Surrogate-model predictions (not simulated directly).

crystal; method; ΦBn [eV]
CaF2(110)–NiAl(110) interface; ML-r2SCAN+rVV10 with HSE06 band edges; 3.53
Sr-terminated SrHfO3(010)–Pd(111) interface; ML-r2SCAN+rVV10 with HSE06 band edges; 3.20
polar orthorhombic hafnia-structured HfO2(100)–Pd(111) interface; ML-r2SCAN+rVV10 with HSE06 band edges; 2.50
Na2O(110)–In(101) interface; ML-r2SCAN+rVV10 with HSE06 band edges; 0.44
YF3(001)–Be(0001) interface; ML-r2SCAN+rVV10 with HSE06 band edges; 4.17
ThO2(111)–Pt3Sn(111) interface; ML-r2SCAN+rVV10 with HSE06 band edges; 3.14
Bi2O3(−101)–Cu(111) interface; ML-r2SCAN+rVV10 with HSE06 band edges; 1.50
Cu(001) on Li2O(110) (antifluorite structure); ML-r2SCAN+rVV10 with HSE06 band edges; 3.50